Estimated by a model fitted to DFT

crystal; method; remark; work of separation [J/m2]
orthorhombic Cu₂SnTe₃ (121)/cubic PbSe (111) stack; ML-predicted r2SCAN+rVV10; this method failed a lab check: work of separation; 0.57
In(101) on NaF(110) (rock salt structure); ML-predicted r2SCAN+rVV10; this method failed a lab check: a work of adhesion's change between two substrates; 0.44
C49 ZrSi₂ (001)/orthorhombic CaTiO₃ (001) stack; ML-predicted r2SCAN+rVV10; this method failed a lab check: work of separation; 1.29
WC-type ZrTe (112̄0)/cubic V₃Si (111) stack; ML-predicted r2SCAN+rVV10; -; 2.76
orthorhombic ScGe₂ (010)/bcc Cs (100) stack; ML-predicted r2SCAN+rVV10; -; 1.12
Ir(111) on Sr-ended SrVO3(001) (cubic perovskite structure); ML-predicted r2SCAN+rVV10; this method has passed no lab check, and failed one on pairs that react; 1.5
cubic HfW₂ (111)/cubic ZrO₂ (111) stack; ML-predicted r2SCAN+rVV10; this method failed a lab check: work of separation; 2.36
Fm-3m Pd(100) on Cmmm Nb5B6(010); ML-predicted r2SCAN+rVV10; -; 4.97
orthorhombic Ag₃AsS₄ (010)/cubic GaP (111)A stack; ML-predicted r2SCAN+rVV10; -; 0.93
tetragonal Ba₂ZnN₂ (110)/antiperovskite Sr₃BiN (110) stack; ML-predicted r2SCAN+rVV10; -; 0.72
orthorhombic LaRh (001)/orthorhombic FeSe₂ (010) stack; ML-predicted r2SCAN+rVV10; this method failed a lab check: work of separation; 2.16
Fm-3m HfB12(111) on F-43m ZnTe(110); ML-predicted r2SCAN+rVV10; this method failed a lab check: work of separation; 1.22
orthorhombic Ti₃B₄ (001)/tetragonal WSi₂ (001) stack; ML-predicted r2SCAN+rVV10; -; 3.76
monoclinic Ga₂O₃ (100)/rhombohedral CuRhO₂ (101̄1) stack; ML-predicted r2SCAN+rVV10; -; 1.47
cubic LaRh₂ (111)/trigonal MgO₂H₂ (0001) stack; ML-predicted r2SCAN+rVV10; this method failed a lab check: work of separation; 1.14
Pmmn RuB2(110) on F-43m GaN(110); ML-predicted r2SCAN+rVV10; this method failed a lab check: work of separation; 2.76
orthorhombic Pb₂OClF (010)/tetragonal SrS₂ (112) stack; ML-predicted r2SCAN+rVV10; -; 0.61
cubic NaBr (100)/tetragonal YPO₄ (110) stack; ML-predicted r2SCAN+rVV10; -; 0.41
fluorite-type NiSi₂ (111)/cubic Ar (111) stack; ML-predicted r2SCAN+rVV10; this method failed a lab check: work of separation; 0.18
hexagonal LiPd (101̄0)/L12 ThRh₃ (100) stack; ML-predicted r2SCAN+rVV10; -; 3.28
orthorhombic V₃B₄ (110)/orthorhombic Ba₂PdF₆ (100) stack; ML-predicted r2SCAN+rVV10; this method failed a lab check: work of separation; 1.54
hexagonal SrPd₅ (112̄1)/tetragonal Hf₂Ge (112) stack; ML-predicted r2SCAN+rVV10; -; 4.18
Tl (0001)/Si-terminated Mo₅Si₃ (110) stack; ML-predicted r2SCAN+rVV10; this method has passed no lab check, and failed one on pairs that react; 1.2
Ibam V6Si5(010) on I4/mmm In(001); ML-predicted r2SCAN+rVV10; -; 2.18
cubic RbCaF₃ (100)/hexagonal SrAgP (101̄4) stack; ML-predicted r2SCAN+rVV10; -; 0.92
orthorhombic Sr₂Nb₂O₇ (010)/orthorhombic BaMgF₄ (010) stack; ML-predicted r2SCAN+rVV10; -; 1.07
Zn(0001) on N-ended MoN(11−20) (δ-MoN structure); ML-predicted r2SCAN+rVV10; this method has passed no lab check, and failed one on pairs that react; 0.8
TiN (001)/zinc blende-structured BN (110) stack; ML-predicted r2SCAN+rVV10; this method failed its lab check; 1.06
Co (0001)/TiSi (210) stack; ML-predicted r2SCAN+rVV10; this method has passed no lab check, and failed one on pairs that react; 3.77
monoclinic TiS₃ (001)/orthorhombic Sr₃GeO (010) stack; ML-predicted r2SCAN+rVV10; -; 0.94
fcc Pd (100)/cubic TmMg (110) stack; ML-predicted r2SCAN+rVV10; -; 4.61
trigonal Ti₃O (0001)/orthorhombic Ba₅Sb₄ (201) stack; ML-predicted r2SCAN+rVV10; this method failed a lab check: work of separation; 1.91